Surrogate-model predictions

- Si2N2O [Cmc21], Sc on Si's site next to interstitial F: ML-hybrid DFT (HSE06) pairing energy for Sc_Si⁻ + F_i³⁻ -> (Sc_Si-F_i)⁴⁻ (isolated defects minus complex) -0.52 eV
- 3C-SiC [F-43m], W_C–Cd_C center: ML-hybrid DFT (HSE06) (remark: shallow levels aren't counted) (2+/+) level relative to the valence band maximum 0.64 eV
- low quartz (SiO2), O_i–Se_O center: ML-hybrid DFT (HSE06) pairing energy for Se_O⁰ + O_i⁰ -> (Se_O-O_i)⁰ (isolated defects minus complex) 2.48 eV
- monoclinic HfO2 [P21/c], Be_i–F_O center: estimated hybrid DFT (HSE06) (remark: shallow levels aren't counted) (3+/+) level relative to the valence band maximum 4.03 eV
- diamond (C), V_C–In_C center: ML-hybrid DFT (HSE06) pairing energy for Fermi energy at the conduction band edge (isolated defects minus complex) 8.51 eV
- cubic Y2O3 [Ia-3], K on Y's site next to N on O's site: ML-hybrid DFT (HSE06) (remark: shallow levels aren't counted) (0/2−) level relative to the valence band maximum 2.63 eV
- 2H-AlN, Sn_Al–Ga_Al center: ML-predicted hybrid DFT (HSE06) (remark: shallow levels aren't counted) (+/−) level relative to the valence band maximum 4.49 eV
- diamond cubic Si, Sr_Si–Bi_Si center: ML-estimated hybrid DFT (HSE06) pairing energy for Bi_Si⁺ + Sr_Si⁺ -> (Bi_Si-Sr_Si)²⁺ (isolated defects minus complex) 0.36 eV
- cubic Cu2O [Pn-3m], O_Cu–Al_Cu center: surrogate hybrid DFT (HSE06) pairing energy for Al_Cu⁺ + O_Cu⁻ -> (Al_Cu-O_Cu)⁰ (isolated defects minus complex) 1.38 eV
- beta-Si3N4, Sn_Si–Ga_Si center: surrogate hybrid DFT (HSE06) pairing energy for neutral defects (isolated defects minus complex) 0.01 eV
- 2H-WS2 [P63/mmc], As on S's site next to a vacancy of W: ML-estimated hybrid DFT (HSE06) (remark: shallow levels aren't counted) (2−/3−) level relative to the valence band maximum 1.46 eV
- monoclinic ZrO2, V_Zr–La_Zr center: ML-predicted hybrid DFT (HSE06) pairing energy for neutral defects (isolated defects minus complex) 1.32 eV
- zinc-blende GaAs, Co_i migration, neutral: ML-hybrid DFT (HSE06) migration barrier 0.3 eV
- monoclinic InGaZnO4 [P2/m], Si_Ga–Sb_Zn center, chemically ordered alloy: surrogate hybrid DFT (HSE06) pairing energy for Fermi energy at the conduction band edge (isolated defects minus complex) -0.18 eV
- alpha-Al2O3 [R-3c], Ni_Al–Ga_Al center: ML-estimated hybrid DFT (HSE06) pairing energy for Ga_Al⁰ + Ni_Al²⁺ -> (Ga_Al-Ni_Al)²⁺ (isolated defects minus complex) -0.11 eV
- monoclinic Ga2O3, V_O–O_Ga center: estimated hybrid DFT (HSE06) (remark: shallow levels aren't counted) (−/2−) level relative to the valence band maximum 3.92 eV